compound, space group, system, method, remark, result
ScFe₃B, Pm-3m, (100) slab, ML-RPBE, -, RPBE-calculated hydrogen adsorption energy ΔE_H* -0.7 eV
"junction between BaHfₓTi₁₋ₓO₃ (x = 0.75) and SrHfO₃, (001) orientation, at the in-plane lattice constant of LaAl₀.₂₅Sc₀.₇₅O₃", -, -, an ML model of a dielectric-dependent hybrid + SOC, this method failed a lab check, hole barrier from BaHf₀.₇₅Ti₀.₂₅O₃ into SrHfO₃ 0.3 eV
"junction between β-(InₓGa₁₋ₓ)₂O₃ (x = 0.125) and β-AlₓIn₁₋ₓGaO₃ (x = 0.5), (−201) orientation, at the in-plane lattice constant of β-Ga₂O₃", -, -, an ML model of a dielectric-dependent hybrid + SOC, this method failed a lab check, hole barrier from β-In₀.₂₅Ga₁.₇₅O₃ into β-Al₀.₅In₀.₅GaO₃ -0.3 eV
FeMnTe₄O₁₀, P4₂/nbc, -, ML-r2SCAN+U and HSE06, -, static k value 15
La₂O₂Se(0001)/ZnF₂(101), -, -, ML-r2SCAN+rVV10 with HSE06 band edges, -, hole barrier from La₂O₂Se into ZnF₂ 3.5 eV
BaZrO₃(100) on LaH₂(110), -, -, ML-r2SCAN+rVV10, this method failed a lab check, W_sep 1.9 J m-2
BaSr₂Li₆Pb₃O₁₂, P3m1, -, ML-DFT-r2SCAN, -, optical permittivity ε_opt 4.2
Na₂NpN₃, C2/m, (111) slab, ML-DFT-r2SCAN, -, E_surf 0.7 J m-2
BiY/a-HfSiO₄ interface, -, -, ML-DFT-r2SCAN, a learned potential made the glass; this method failed a lab check, effective work function 3.7 eV
La₂Ni₂Al, Immm, (013) slab, ML-r2SCAN+rVV10, -, E_surf 1.2 J m-2
HZO (HfZrO₄), P-1, Co_{Hf} center, ML-r2SCAN with HSE06 band edges, further charges may be stable, (-1/0) defect level above the top of the valence band 1.3 eV
Ba₂NaZrIn₄Pd₇, P4/mmm, -, ML-DFT-r2SCAN, -, K0 59 GPa